Machine-learning estimates for real and hypothetical materials (not first-principles results):

Calculations on MoP in contact with 4H-SiC(0001) with ML-r2SCAN with HSE06 band edges (remark: this method failed a lab check) yield a Schottky barrier to the conduction band of 0.89 eV.
With ML-r2SCAN+U, we obtain for RbTl2NiAsSe3O13 (P-1, No. 2) an effective mass of a hole (m*h) of 6.4 m0.